Crystal & Symmetry & System & Theory & Remark & Result \\
\hline
LaHf4In4Co4Cu3 & P3m1 & - & ML-r²SCAN & - & second-order elastic constant C12 76 GPa \\
hexagonal Re2NaRb3O9 & P63/mmc & - & ML-HSE06 & - & estimated SOC-corrected minimum direct gap 3.78 eV \\
NaCl(100) (Fm-3m)/PrOBr(001) (P4/nmm) interface & - & - & ML-r2SCAN+rVV10 & - & minimum distance across the interface d_min 3.23 angstrom \\
rhombohedral scandium trifluoride (ScF3) & R-3c & at 300 K & ML-r²SCAN & - & cutoff frequency for 90% of the phonon heat transport 380 cm^-1 \\
monoclinic VSn2KF8 & Cc & - & ML-r2SCAN+U & - & cell volume per atom 16.4 A^3/atom \\
trigonal BiIF2 & P3m1 & - & ML-r²SCAN & - & cohesive energy 3.17 eV atom⁻¹ \\
AgSbS2 & Pnma & Cl on S's site, in the growth that favours it most & ML-r2SCAN+rVV10 with HSE06 band edges & further charges may be stable & charge-state +1 formation energy (EF at the VB maximum) -0.39 eV \\
AgCrSi2O6 & C2/c & at 300 K & ML-r2SCAN+U & - & median lifetime of heat-carrying phonons 4.4 ps \\
NiIrRuO5 & Pmm2 & - & ML-r²SCAN & - & Fermi-level spin polarization magnitude 0.3 % \\
Si3Ge3Mo10N2 & R3m & - & ML-r²SCAN & - & transverse speed of sound 3.61 km s⁻¹ \\
monoclinic ReSr2TlN4 & P21/m & - & ML-r2SCAN shifted to the HSE06 gap & - & energy at which direct absorption first reaches 10 per micrometre 3.46 eV \\
Sr2In2GeS7 & P21/m & - & ML-DD-r2SCANH with spin-orbit coupling & - & lowest direct band-to-band transition energy minus band gap in DD-r2SCANH 0.034 eV \\
hexagonal Ga5C3N & P63mc & C-on-N antisite defect, in the growth that favours it most & ML-r2SCAN with HSE06 band edges & further charges may be stable & charge-state 0 formation energy (EF at the VB maximum) 1.02 eV \\
Zr4PdZn & P4/mmm & - & ML-r²SCAN & - & theoretical density 7.37 g/cm^3 \\
orthorhombic Zn3Al2Sr & Cmmm & - & ML-r²SCAN & - & plasmonic figure of merit −ε′/ε″ at 633 nm 0.17 \\
tetragonal Ni9Al3Hf4Dy2 & P4/mmm & - & ML-r²SCAN & - & cohesive energy 5.33 eV atom⁻¹ \\
glassy Hf22.9Zr10.9La3.8O40.6N21.8 & - & - & ML-r2SCAN with HSE06's shift & a learned potential made the glass; this method failed a lab check & refractive index n at λ = 633 nm 2.393 \\
triclinic Ga4In3Pt2 & P-1 & - & ML-r²SCAN & - & Im ε_inter at ħω = 1.25 eV 44.3 \\
LaY2Cu & Cmcm & - & ML-r²SCAN & - & ρλ 26.0 ×10⁻¹⁶ Ω m² \\
monoclinic Np2URb2Se6 & C2/m & - & ML-r2SCAN+rVV10 shifted to the HSE06 gap & - & direct absorption coefficient at 589 nm 5.5 per μm \\
Cs2Co3Fe3Se6 & C2/m & - & ML-r²SCAN & - & estimated min. direct gap 0.35 eV \\
monoclinic AlAu6CuSr2 & C2/m & - & ML-r²SCAN & - & Im ε_inter at ħω = 3 eV 6.48 \\
orthorhombic NpLi2KO5 & Immm & - & ML-r2SCAN+SOC & - & spin-splitting parameter α of the valence band 0.0000 eV Å \\
tetragonal SnBaK2Te4 & I-4m2 & - & ML-r2SCAN+rVV10 & - & valence-band hole effective mass within the ab plane 0.72 m0 \\